Values estimated by a neural network for real and hypothetical materials:

ML-r²SCAN+U gives LiTi<sub>4</sub>O<sub>8</sub> (Cm) a Debye velocity of 4.72 km/s. ML-r²SCAN gives Sc<sub>3</sub>Y<sub>3</sub>PdZn<sub>2</sub> (P-62m) a Debye velocity of 2.61 km/s. ML-r²SCAN gives Ca<sub>5</sub>Sc<sub>3</sub>Si<sub>7</sub>GeRu<sub>2</sub> (P4/mmm) a Debye velocity of 4.10 km/s. ML-r²SCAN predicts that Y<sub>6</sub>AsSe<sub>5</sub> (C2/m) has a Debye velocity of 3.02 km/s. ML-r²SCAN gives Sr<sub>8</sub>CoSc<sub>2</sub>N<sub>8</sub> (C2/m) a Debye velocity of 3.06 km/s. ML-r²SCAN gives MgLaNi<sub>2</sub>P<sub>2</sub> (P-3m1) a Debye velocity of 3.43 km/s. ML-r²SCAN gives In<sub>2</sub>CuAgC (Fmmm) a Debye velocity of 2.27 km/s. ML-r²SCAN+rVV10 gives Ag2Mg (C2/m) a Debye velocity of 2.08 km/s. ML-r²SCAN predicts that CaZrPd2 (P4/mmm) has a Debye velocity of 2.44 km/s. ML-r²SCAN gives ErGa<sub>3</sub> (Pm-3m) a Debye velocity of 2.49 km/s. ML-r²SCAN+rVV10 predicts that La<sub>3</sub>BiSn<sub>2</sub> (P-3m1) has a Debye velocity of 2.24 km/s. ML-r²SCAN predicts that LaMnAl<sub>5</sub> (P4/mmm) has a Debye velocity of 4.09 km/s. ML-r²SCAN+rVV10 predicts that AgInTeS (Cc) has a Debye velocity of 1.80 km/s. ML-r²SCAN+rVV10 predicts that CaIn<sub>4</sub>SnO<sub>8</sub> (R3m) has a Debye velocity of 2.39 km/s. ML-r²SCAN+rVV10 gives MgZn<sub>2</sub>BeTe<sub>4</sub> (Pc) a Debye velocity of 2.41 km/s. ML-r²SCAN+U gives PtMoO<sub>4</sub> (C2/m) a Debye velocity of 2.53 km/s. ML-r²SCAN+rVV10 predicts that La<sub>2</sub>AgInTe<sub>5</sub> (Cmc2<sub>1</sub>) has a Debye velocity of 2.02 km/s. ML-r²SCAN gives Zr<sub>2</sub>TiRh<sub>9</sub> (P4/mmm) a Debye velocity of 3.75 km/s. ML-r²SCAN predicts that RuIrGe<sub>2</sub> (Pmc2<sub>1</sub>) has a Debye velocity of 3.11 km/s. ML-r²SCAN gives Ti5RhPt2 (P-4m2) a Debye velocity of 3.23 km/s. ML-r²SCAN predicts that U<sub>2</sub>Ni<sub>12</sub>P<sub>7</sub> (P-6) has a Debye velocity of 3.22 km/s. ML-r²SCAN gives La8Al2RuS9 (P-4m2) a Debye velocity of 3.01 km/s. ML-r²SCAN predicts that Eu<sub>2</sub>MgGe<sub>2</sub>S<sub>7</sub> (P-42<sub>1</sub>m) has a Debye velocity of 2.59 km/s. ML-r²SCAN gives LiAuP2 (Cc) a Debye velocity of 2.30 km/s.